Values estimated by a neural network (not simulated directly)

compound & symmetry & theory & remark & result \\
\hline
monoclinic CoMnSi₂O₆ & P2₁/c, no. 14 & ML-r2SCAN+U & - & largest atomic moment 4 μB \\
melt-quenched amorphous Mo₅₄W₂₅Al₂₁ & - & ML-r2SCAN & a learned potential made the glass & mean coordination 13 \\
tetragonal Hf₅Y₄Ga & P4/mmm, no. 123 & ML-r2SCAN & - & longitudinal sound speed 3.8 km/s \\
tetragonal BaAgIn₂Sn & I4mm, no. 107 & ML-r2SCAN & - & resistivity times mean free path along worst axis 73 ×10⁻¹⁶ Ω m² \\